Estimated by a model fitted to DFT

Task: estimate the estimated r²SCAN+rVV10 result for tetragonal ZrO₂(001)/orthorhombic Y₃GaO₆(110).
Answer: work of separation 1.5 J/m²

Task: estimate the estimated r²SCAN+rVV10 result for Pu2C3-type Y₂C₃(100)/orthorhombic KAuO₂(010) (remark: this method failed a lab check: work of separation).
Answer: work of separation 1.3 J/m²

Task: estimate the estimated r²SCAN+rVV10 result for Fm-3m PtSn2(110) on Pnma BaCu2Se2(001) (remark: this method failed a lab check: work of separation).
Answer: work of separation 1.26 J/m²

Task: estimate the estimated r²SCAN+rVV10 result for Pm-3m TiRe(100) on Pnma Nb2C(201).
Answer: work of separation 6.56 J/m²

Q: What does estimated r²SCAN+rVV10 give for cubic ZrB₁₂(110)/rock-salt InTe(110)?
A: The work of separation is 1.71 J/m².

Task: estimate the estimated r²SCAN+rVV10 result for cubic BN(111)B/rock-salt KF(100).
Answer: work of separation 0.74 J/m²

Task: estimate the estimated r²SCAN+rVV10 result for body-centered tetragonal In(101)/PbFCl-type NdSF(001) (remark: this method failed a lab check: work of separation).
Answer: work of separation 0.56 J/m²

Task: estimate the estimated r²SCAN+rVV10 result for P4/mbm YB4(110) on Fm-3m Pt(110).
Answer: work of separation 5.15 J/m²

Q: What does estimated r²SCAN+rVV10 give for rutile IrO₂(110)/hexagonal Ru(101̄0)?
A: The work of separation is 3.13 J/m².

Q: What does estimated r²SCAN+rVV10 give for orthorhombic NbB(111)/hexagonal Hf(0001)?
A: The work of separation is 4.8 J/m².

Task: estimate the estimated r²SCAN+rVV10 result for orthorhombic Sc₂Te₃(001)/half-Heusler LiZnP(110).
Answer: work of separation 1 J/m²

Task: estimate the estimated r²SCAN+rVV10 result for α-Pt₂Si(100)/tetragonal Ir₃Si(110).
Answer: work of separation 4.17 J/m²

Q: What does estimated r²SCAN+rVV10 give for cubic ZrO₂(111)/orthorhombic Ag₂SeO₄(001)?
A: The work of separation is 0.91 J/m².

Task: estimate the estimated r²SCAN+rVV10 result for Fm-3m PtIn2(111) on P63mc Ru7B3(10-10).
Answer: work of separation 2.87 J/m²

Task: estimate the estimated r²SCAN+rVV10 result for B2 TbMg(100)/hexagonal Co(0001).
Answer: work of separation 3.3 J/m²

Task: estimate the estimated r²SCAN+rVV10 result for hexagonal NbSi₂(0001)/cubic ScPd₃(100).
Answer: work of separation 3.83 J/m²